Machine-learning estimates, not calculations

formula; symmetry; system; functional; remark; result
3C-SiC; -; As(i) diffusion, -1 charge state; ML-estimated r2SCAN; -; migration barrier 1.74 eV
monoclinic HfO2; P21/c; vacancy of Hf next to interstitial Cu; ML-estimated HSE06; shallow levels aren't counted; (-1/-2) CTL above the VBM 1.9 eV